ML estimates for possibly hypothetical materials (not simulated directly)

| compound | symmetry | theory | result |
|---|---|---|---|
| Dy3AcO6 | R-3 | ML-r²SCAN, quasi-harmonic to first order | mean linear thermal expansion coefficient at 300 K from r2SCAN 6 ppm/°C |
| YV31C31H | C2/m | ML-r²SCAN | αV/3 at 300 K 7 ppm/°C |